crystal, space group, system, functional, remark, result
amorphous Si23Ge22P4Te51, -, -, ML-r²SCAN+rVV10, a learned potential made the glass, modulus of elasticity 25.8 GPa
CoMn5(PO4)6, P1, "neutral P vacancy, P-rich", ML-r²SCAN+U, -, formation energy 9.88 eV
Sn₄Sb₂TeSe, "Fmm2, orthorhombic", (010) surface, ML-r²SCAN+rVV10, -, work function 4.31 eV
LaCr(PO₄)₂, "P-1, triclinic", -, ML-r²SCAN+U and HSE06, -, ε_∞ 3.24